Estimates for ideal, clean interfaces

estimated r2SCAN+rVV10 predicts that Pd₃S(001) (Cmcm)/AgBr(111) (Fm-3m) (remark: this method failed a lab check: work of separation) has an ideal work of separation (W_sep) of 1.37 J/m^2.

estimated r2SCAN+rVV10 predicts that HfSi₂(010) (Cmcm)/BaTe(100) (Fm-3m) (remark: this method failed a lab check: work of separation) has an ideal work of separation (W_sep) of 1 J/m^2.

estimated r2SCAN+rVV10 predicts that Pm-3m HoHg(110) on P63/mmc Tb(0001) has an ideal work of separation (W_sep) of 2.16 J/m^2.

estimated r2SCAN+rVV10 predicts that PtSb(10-11) (P6₃/mmc)/Tc(10-10) (P6₃/mmc) has an ideal work of separation (W_sep) of 3.2 J/m^2.

estimated r2SCAN+rVV10 predicts that I41/a ZrGeO4(001) on Pm-3m Ca3SnO(100) has an ideal work of separation (W_sep) of 1.36 J/m^2.

estimated r2SCAN+rVV10 predicts that Pd₃Sn(100) (Pm-3m)/V₂GaC(0001) (P6₃/mmc) has an ideal work of separation (W_sep) of 4.73 J/m^2.

estimated r2SCAN+rVV10 gives P63/mmc Hf(10-11) on I41/amd ScPO4(100) (remark: this method failed a lab check: work of separation) an ideal work of separation (W_sep) of 1.62 J/m^2.

estimated r2SCAN+rVV10 predicts that Tm(10-10) (P6₃/mmc)/WN(0001) (P-6m2) has an ideal work of separation (W_sep) of 5.28 J/m^2.

estimated r2SCAN+rVV10 gives Pnma PtSi(100) on P4/mmm Ba2Nb5O9(001) an ideal work of separation (W_sep) of 1.58 J/m^2.

estimated r2SCAN+rVV10 gives Pt(001) on Sc2Si2O7(110) (thortveitite structure) (remark: this method failed a lab check: a work of adhesion's change between two substrates) a separation work of 0.95 J/m^2.

estimated r2SCAN+rVV10 gives CoSi₂(110) (Fm-3m)/LaAlO₃(110) (Pm-3m) (remark: this method failed a lab check: work of separation) an ideal work of separation (W_sep) of 1.81 J/m^2.

estimated r2SCAN+rVV10 gives Fm-3m Co(110) on Cmcm ZrSi2(010) an ideal work of separation (W_sep) of 4.9 J/m^2.